Output of a DFT surrogate for possibly hypothetical materials (not calculations):

[ML-HSE06] Ti₁₅TaS₃₂ in R3̄m, No. 166: estimated energy band gap = 0.00 eV
[ML-HSE06] Na2ScF6 in C2/m: estimated energy band gap = 2.38 eV